Machine-learning estimates, not calculations

Compound & Symmetry & Case & Method & Remark & Result \\
\hline
zinc-blende GaP & - & Ge in interstitial configuration, q = +1 & estimated r2SCAN & - & activation energy for migration 0.89 eV \\
α-quartz GeO2 & - & C substituting for O paired with a Fe atom occupying a Ge site & ML-estimated HSE06 & - & stabilization energy of the pair in C_O(0) + Fe_Ge(0) → C_O–Fe_Ge(0) 1.49 eV \\
periclase (MgO) & - & single In atom replacing Mg and one B atom in place of a host Mg atom on neighbouring sites & surrogate HSE06 & - & neutral-state association energy 1.43 eV \\
CuAu-I ordered InGaAs2 & P-4m2 & first-neighbour pair formed by one Ta atom in place of a host In atom and a single Na atom replacing In, an ordered alloy & ML-predicted HSE06 & - & energy released by the reaction Na_In(-2) + Ta_In(+2) → Na_In–Ta_In(0) 1.08 eV \\
β-Si3N4 & P63/m & Ge on the Si sublattice in the first coordination shell of the Sn-on-Si substitution & estimated HSE06 & shallow levels aren't counted & position of the 0/-2 level above the VBM 4.2 eV \\
bulk 2H-MoS2 & - & Br at a site normally held by S next to Ge at a site normally held by Mo & ML-HSE06 & - & binding energy at E_F = the valence band's top 0.31 eV \\
zircon-type HfSiO4 & - & Mg-on-Hf substitution directly beside S at a site normally held by O & estimated HSE06 & shallow levels aren't counted & transition level above valence band (+4/+2) 0.68 eV \\
ZB GaAs & - & single Sr atom replacing Ga in the first coordination shell of the Ga-on-As substitution & ML-predicted HSE06 & - & neutral-state association energy 0.98 eV \\
θ-Al2O3 & C2/m & As on Al's site next to interstitial C & ML-estimated HSE06 & shallow levels aren't counted & CBM-referenced depth of ε(+3/+2) 5.24 eV \\
SiGe, ordered as zinc blende (the real alloy is random) & - & substitutional Se on the Si site directly beside substitutional C on the Si site & estimated HSE06 & shallow levels aren't counted & +2/+1 ionization level above the VBM 0.37 eV \\
bixbyite Y2O3 & - & vacancy of O next to interstitial Cu & estimated HSE06 & shallow levels aren't counted & depth of the -1/-2 level below the CBM 0.14 eV \\
monoclinic ZrO2 & - & substitutional S on the O site with Sr on the Zr sublattice as its nearest neighbour & ML-HSE06 & - & Fermi-level-dependent binding energy at the host's own trapped hole's level 0.91 eV \\
BeO & P63mc & P migration by the interstitial mechanism, wurtzite, charge -1 & ML-predicted r2SCAN & - & energy barrier for diffusion (excluding formation) 1.52 eV \\
diamond & - & nearest-neighbour configuration of K at an interstitial site and a single Ag atom replacing C & ML-predicted HSE06 & shallow levels aren't counted & thermodynamic 0/-1 level above the valence band 2.47 eV \\
β-Ga2O3 & - & complex of a Mg_Ga substitution and an extra, interstitial N atom & estimated HSE06 & shallow levels aren't counted & transition level above valence band (+1/0) 1.88 eV \\
bixbyite In2O3 & Ia-3 & Li on In's site next to interstitial Ni & estimated HSE06 & shallow levels aren't counted & transition level for +1/0 relative to the VBM 0.48 eV \\
HfZrO4 & Pc & Ag on the Hf site next to Ta substituting for Hf, an ordered alloy & surrogate HSE06 & - & binding energy (positive if they attract) (Ag_Hf(-3) + Ta_Hf(0) → Ag_Hf–Ta_Hf(-3)) 0.14 eV \\
LiTaO3 & - & N_int carrying total charge -1, rhombohedral & ML-estimated r2SCAN & - & migration energy 0.92 eV \\
α-SnO & P4/nmm & first-neighbour pair formed by the Ge-on-Sn substitution and the In-on-Sn substitution & ML-estimated HSE06 & - & binding energy (Fermi level at the conduction band's bottom) 0.01 eV \\
Si & Fd-3m & interstitial N diffusion, diamond-cubic, charge 0 & ML-predicted r2SCAN & - & energy barrier for diffusion (excluding formation) 1.01 eV \\
wurtzite GaN & - & interstitial Cl atom in the first coordination shell of the Ga_i defect & estimated HSE06 & - & pair binding energy at total charge 0 1.29 eV \\
2H-WSe2 & - & Ga occupying one W site paired with substitutional B on the W site at nearest-neighbour distance & estimated HSE06 & shallow levels aren't counted & E_C − ε(-2/-3) 0.43 eV \\
baddeleyite-type HfO2 & - & Li replacing a Hf atom paired with Mg on the Hf site & ML-estimated HSE06 & shallow levels aren't counted & E(-3/-5) − E_VBM 2.49 eV \\
zinc-blende CdTe & F-43m & first-neighbour pair formed by a single Al atom replacing Cd and I occupying one Te site & estimated HSE06 & - & binding energy with pair and constituents neutral -0.35 eV \\
4H-SiC & P63mc & vacancy on the C site next to an extra, interstitial F atom & ML-estimated HSE06 & shallow levels aren't counted & ε(+1/0) − E_V 1.92 eV \\
AlAs & F-43m & Cd_Al with a neighbouring V_Al carrying total charge -4, zinc-blende & ML-r2SCAN & - & migration energy 1.89 eV \\
wurtzite AlN & P63mc & first-neighbour pair formed by substitutional Mn on the Al site and the Ag-on-Al substitution & ML-HSE06 & shallow levels aren't counted & ε(0/-1) − E_V 1.72 eV \\
zircon, ZrSiO4 & - & nearest-neighbour pair of a single N atom replacing O and substitutional Hf on the Si site & ML-HSE06 & - & binding energy at E_F = the valence band's top 0.52 eV \\
α-quartz SiO2 & - & complex of lithium substituting for silicon and rhenium substituting for silicon & ML-HSE06 & - & equilibrium binding energy at the conduction band's bottom -0.73 eV \\
h-BN & P63/mmc & interstitial hydrogen beside tin at a boron site & ML-estimated HSE06 & - & energy gain upon Sn_B(+1) + H_i(-1) → Sn_B–H_i(0) 3.03 eV \\
garnet Y3Al5O12 & - & -3 state of N_int & ML-predicted r2SCAN & - & kinetic barrier to long-range diffusion 1.48 eV \\
zinc-blende BAs & - & Be on the B sublattice paired with one Nb atom in place of a host B atom at nearest-neighbour distance & estimated HSE06 & - & binding energy (positive if they attract) (Be_B(-1) + Nb_B(+1) → Be_B–Nb_B(0)) 0.59 eV \\